Surrogate-model predictions

4H-SiC, first-neighbour pair formed by B occupying one Si site and F at a site normally held by C by ML-HSE06 => charge-conserving binding energy for B_Si(-1) + F_C(+1) → B_Si–F_C(0) 1.64 eV
wurtzite ZnO (space group P63mc), Li interstitial next to an extra, interstitial Ni atom by surrogate HSE06 => binding energy (positive if they attract) (between neutral defects) 0.13 eV